# Properties predicted by machine learning (not simulated directly)

Calculations on a La (111)/InTaO₄ (010) stack with ML-r2SCAN+rVV10 with HSE06 band edges yield a φ_Bn of 1.1 eV. Calculations on KIrSi2O6 in C2/c with ML-r²SCAN yield a compression modulus of 131 GPa. Calculations on O vacancy in La4Si2O7Po3 in I41/amd (in the growth that favours it most) with ML-r2SCAN with HSE06 band edges (remark: further charges may be stable) yield a formation energy with the Fermi level at midgap of 1.3 eV. With ML-r²SCAN, we obtain for Ba2AlRuO6 in Fm-3m a ΔH_f of -2.5 eV atom⁻¹. Calculations on Na₂MnTe₂ in Ibam with ML-r2SCAN+rVV10 yield an estimated energy gap of 2.3 eV. Calculations on a Mo₈P₅ contact to H-terminated diamond (001) with ML-r2SCAN with HSE06 band edges (remark: this method failed a lab check) yield a φ_Bn of 4.9 eV. Calculations on KRb2Cd2F7 in P1 with ML-r²SCAN yield an average electron effective mass of 0.5 m₀. With ML-HSE, we obtain for Ca₂Mn₂(TiN₂)N₂ in R3̄m (remark: without LO-TO splitting) an ω_max(Γ) of 696 cm^-1. With ML-r2SCAN+U, we obtain for a neutral H-site vacancy in CoH₂SePO₆ in C2/m (under hydrogen-rich conditions) a ΔE_f of 2.4 eV. With ML-r²SCAN, we obtain for KFe12Ge6 in P63mc an estimated energy gap of 0.0 eV. Calculations on crystalline TiZrC₂ on an a-HfO₂ substrate with ML-r²SCAN (remark: a learned potential made the glass) yield a work of separation W_sep without relaxation of 1.8 J/m2. With ML-HSE06 + spin-orbit coupling, we obtain for Al0.8125Ga0.1875As/AlAs on InP(001) (remark: this method failed a lab check) a valence-band edge of Al₀.₈₁₂₅Ga₀.₁₈₇₅As above that of AlAs of 0.1 eV. With ML-HSE, we obtain for ZnInAlSe₄ in I4̄ an electronic part of the relative permittivity (ε_el) of 6.0. With ML-r²SCAN, we obtain for MgZn4InGaO8 in P21/c a compression modulus of 156 GPa. Calculations on MgRh on AlGaN2(000-1) with ML-r²SCAN yield an interfacial energy of 1.8 J/m2. With ML-r²SCAN, we obtain for Mn₂Zn₄CrCoNi₅ in P1 a ħω_p of 3.2 eV. Calculations on AlMoO₃ in P2₁/c with ML-HSE yield an estimated energy gap of 3.0 eV. Calculations on Pr6Ho3In2Mo3C8 in Pnma with ML-r²SCAN yield a compression modulus of 97 GPa. With ML-r²SCAN, we obtain for Ca10O(AsO4)6 in P1 an estimated energy gap of 3.5 eV. With ML-HSE, we obtain for MgCdMoO₅ in Pmc2₁ an electronic part of the relative permittivity (ε_el) of 3.6. Calculations on CsHgGaTe₃ in C2/c with ML-r²SCAN (remark: without LO-TO splitting) yield an ω_max(Γ) of 221 cm^-1. Calculations on KBa₃InSiS₂O₁₃ in P1̄ with ML-r²SCAN yield a ΔH_f of -2.5 eV atom⁻¹. Calculations on Ni₃Pd on an a-SiO₂ substrate with ML-r²SCAN (remark: a learned potential made the glass) yield a work of separation W_sep without relaxation of 0.6 J/m2. With ML-r²SCAN, we obtain for crystalline BaCr on an a-Al₂O₃ substrate (remark: a learned potential made the glass; this method failed a lab check) a metal gate effective work function of 3.3 eV. Calculations on Zr₄HgAlC₂ in P6̄m2 with ML-r²SCAN yield a compression modulus of 129 GPa. With ML-r2SCAN+rVV10, we obtain for KH₃Se₂O₆ (001) in Pbcn an ionization energy of 6.9 eV. With ML-r2SCAN with HSE06 band edges, we obtain for Si on O's site in CaMoO4 in I41/a (in the growth that favours it most) (remark: further charges may be stable) a formation energy with the Fermi level at midgap of 3.4 eV. With ML-r²SCAN, we obtain for PdBiP in Pmmn an estimated energy gap of 0.0 eV. With ML-r²SCAN, we obtain for Na₁₄Cd₂O₉ in P3̄ a modulus of rigidity (G) of 28 GPa. Calculations on amorphous SiO₂/HfO₂ with a mixed-oxide dipole layer (50% Rb, 50% Ti) with ML-r²SCAN (remark: a learned potential made the glass; this method failed a lab check; the HfO2 is largely crystalline) yield a ΔV_th of -1.13 V. With ML-r2SCAN, without spin-orbit coupling, over all directions, we obtain for Sr₂PbTiO₆ in Pmc2₁ an average electron effective mass of 0.5 m₀. With ML-r²SCAN, we obtain for RuIr₇ (110) in Fm3̄m a workfunction of 5.0 eV.